# Properties predicted by machine learning for possibly hypothetical materials (not calculations)

crystal; space group; method; result
MoSi; Pm3̄m, no. 221; ML-r²SCAN; αV/3 at 300 K 9.0 ppm/K
Cr₂Ni₉BiPtO₂₂; Imma, no. 74; ML-r2SCAN, quasi-harmonic to first order; mean linear thermal expansion coefficient at 300 K from r2SCAN 6.3 ppm/K
Ni₂CuB₂; P4/mbm, no. 127; ML-r2SCAN, quasi-harmonic to first order; mean linear thermal expansion coefficient at 300 K from r2SCAN 10.4 ppm/K
InAl₃P₄; P4̄3m, no. 215; ML-r2SCAN+rVV10; αV/3 at 300 K 3.6 ppm/K
Hf₂₉Mg₇ZrC₃₆N; I4/m, no. 87; ML-r2SCAN, quasi-harmonic to first order; mean linear thermal expansion coefficient at 300 K from r2SCAN 6.1 ppm/K
La6Ti9P3N22; I4/mmm; ML-r²SCAN; αV/3 at 300 K 6.9 ppm/K
Th₃NAs₃; P2₁3, no. 198; ML-r2SCAN+rVV10, quasi-harmonic to first order; mean linear thermal expansion coefficient at 300 K from r2SCAN 8.7 ppm/K
Cd₃ZnTe₄; I4̄2m, no. 121; ML-r2SCAN, quasi-harmonic to first order; mean linear thermal expansion coefficient at 300 K from r2SCAN 6.6 ppm/K
β-Mn₃Al₉Si; -; ML-r²SCAN; αV/3 at 300 K 12.8 ppm/K
Ba₅Hg₃O; P4/mmm, no. 123; ML-r²SCAN; αV/3 at 300 K 19.8 ppm/K
PdAsS; P2₁3, no. 198; ML-r²SCAN; αV/3 at 300 K 9.9 ppm/K
CsRb₃Au₄; Pm, no. 6; ML-r2SCAN, quasi-harmonic to first order; mean linear thermal expansion coefficient at 300 K from r2SCAN 28.1 ppm/K
LaIrSb; I4₁md, no. 109; ML-r²SCAN; αV/3 at 300 K 8.8 ppm/K
YN; Fm3̄m, no. 225; ML-r2SCAN, quasi-harmonic to first order; mean linear thermal expansion coefficient at 300 K from r2SCAN 8.7 ppm/K
La2MgCBi; P4/mmm; ML-r2SCAN, quasi-harmonic to first order; mean linear thermal expansion coefficient at 300 K from r2SCAN 11.0 ppm/K
Mg4NiGe; Cmce; ML-r2SCAN, quasi-harmonic to first order; mean linear thermal expansion coefficient at 300 K from r2SCAN 17.6 ppm/K
Au₃Th₆N₈; P3̄1m, no. 162; ML-r2SCAN, quasi-harmonic to first order; mean linear thermal expansion coefficient at 300 K from r2SCAN 7.7 ppm/K
AlGaB2As4; P-43m; ML-r²SCAN; αV/3 at 300 K 5.1 ppm/K
YAgIn; P63/mmc; ML-r2SCAN, quasi-harmonic to first order; mean linear thermal expansion coefficient at 300 K from r2SCAN 15.0 ppm/K
CaZrSn₃S₈O; Immm, no. 71; ML-r2SCAN, quasi-harmonic to first order; mean linear thermal expansion coefficient at 300 K from r2SCAN 10.6 ppm/K
BAu4ZnSn6; P-42m; ML-r2SCAN, quasi-harmonic to first order; mean linear thermal expansion coefficient at 300 K from r2SCAN 14.9 ppm/K
Zr3B2N2; R-3m; ML-r²SCAN; αV/3 at 300 K 6.1 ppm/K
K₂Sn₂Se₃; P2₁3, no. 198; ML-r2SCAN, quasi-harmonic to first order; mean linear thermal expansion coefficient at 300 K from r2SCAN 28.9 ppm/K
Zr₆Sc₆Ga₃N₁₇; Cmc2₁, no. 36; ML-r²SCAN; αV/3 at 300 K 7.5 ppm/K
Cd₂MnSnO₆; P2₁, no. 4; ML-r²SCAN; αV/3 at 300 K 7.3 ppm/K
AuCuCdSiS₄; I4̄, no. 82; ML-r²SCAN; αV/3 at 300 K 8.8 ppm/K
Fe₁₃Ni₁₆; I4̄3m, no. 217; ML-r2SCAN, quasi-harmonic to first order; mean linear thermal expansion coefficient at 300 K from r2SCAN 11.6 ppm/K
Cd₄SnGe₃As₈; P6₃, no. 173; ML-r2SCAN+rVV10; αV/3 at 300 K 6.0 ppm/K
Sc₃Te; Pm3̄n, no. 223; ML-r²SCAN; αV/3 at 300 K 13.2 ppm/K
Ti₂GeGa₃; Pmma, no. 51; ML-r2SCAN, quasi-harmonic to first order; mean linear thermal expansion coefficient at 300 K from r2SCAN 12.3 ppm/K
Sc₆Fe₂B₄I₃; P6₃/m, no. 176; ML-r2SCAN, quasi-harmonic to first order; mean linear thermal expansion coefficient at 300 K from r2SCAN 12.2 ppm/K
ZnAl4As4S; R3m; ML-r2SCAN, quasi-harmonic to first order; mean linear thermal expansion coefficient at 300 K from r2SCAN 5.4 ppm/K